Surrogate-model predictions

| Compound | Symmetry | System | Method | Remark | Result |
|---|---|---|---|---|---|
| Ge | - | nearest-neighbor Ga_Ge–Zn_Ge pair | estimated HSE06 hybrid DFT | shallow levels aren't counted | (2−/3−) triple acceptor level above the valence band 0.5 eV |
| Cu2O | Pn-3m | nearest-neighbor La_Cu–Mn_i pair | ML-predicted HSE06 hybrid DFT | shallow levels aren't counted | (+/0) donor level above the valence band 1.78 eV |
| Si | - | nearest-neighbor Ag_Si–Bi_Si pair | ML-estimated HSE06 hybrid DFT | - | complex binding energy for Ag_Si^- + Bi_Si^+ ⇌ (Ag_Si–Bi_Si)^0 (isolated defects minus complex) 0.84 eV |
| sinoite (N2OSi2) | - | nearest-neighbor Cd_Si–N_O pair | ML-predicted HSE06 hybrid DFT | - | complex binding energy for Cd_Si^0 + N_O^0 ⇌ (Cd_Si–N_O)^0 (isolated defects minus complex) 1.54 eV |
| 2H-MoS2 | P63/mmc | nearest-neighbor Be_Mo–K_Mo pair | ML-estimated HSE06 hybrid DFT | shallow levels aren't counted | (2−/3−) triple acceptor level below the conduction band 0.22 eV |
| AlN | P63mc | Ar migration by the interstitial mechanism, wurtzite, charge 0 | ML-predicted r2SCAN meta-GGA | - | migration barrier 0.88 eV |
| 2H-WSe2 | P63/mmc | Al on W's site next to Na on W's site | ML-predicted HSE06 hybrid DFT | - | complex binding energy for EF at the VBM (isolated defects minus complex) 1.48 eV |
| InP | - | nearest-neighbor Ta_In–Li_i pair | ML-HSE06 hybrid DFT | - | complex binding energy for EF at midgap (isolated defects minus complex) -0.58 eV |
| 4H-SiC | P63mc | B on Si's site next to Mg on Si's site | surrogate HSE06 hybrid DFT | - | complex binding energy for EF at midgap (isolated defects minus complex) -0.44 eV |
| zinc-blende SiGe | F-43m | B on Ge's site next to interstitial vanadium (V, which isn't a vacancy), an ordered alloy | ML-HSE06 hybrid DFT | shallow levels aren't counted | (+/0) donor level below the conduction band 0.49 eV |
| 2H-S2W | P63/mmc | nearest-neighbor Be_W–Ta_W pair | surrogate HSE06 hybrid DFT | - | complex binding energy for EF at the CBM (isolated defects minus complex) -1.43 eV |
| monoclinic HfO2 | P21/c | Sc on Hf's site next to interstitial Cr | surrogate HSE06 hybrid DFT | shallow levels aren't counted | (2−/3−) triple acceptor level below the conduction band 0.01 eV |
| CdTe | - | Mn_i diffusion, q = +1 | ML-estimated r2SCAN meta-GGA | - | migration barrier 0.43 eV |
| beta-Ga2O3 | C2/m | As on O's site next to In on Ga's site | ML-predicted HSE06 hybrid DFT | - | complex binding energy for As_O^0 + In_Ga^0 ⇌ (As_O–In_Ga)^0 (isolated defects minus complex) -0.05 eV |
| rutile GeO2 | - | nearest-neighbor S_O–N_i pair | surrogate HSE06 hybrid DFT | - | complex binding energy for S_O^0 + N_i^- ⇌ (S_O–N_i)^- (isolated defects minus complex) 0.09 eV |
| wurtzite GaN | P63mc | F on N's site next to Na on Ga's site | surrogate HSE06 hybrid DFT | - | complex binding energy for F_N^2+ + Na_Ga^- ⇌ (F_N–Na_Ga)^+ (isolated defects minus complex) 2.21 eV |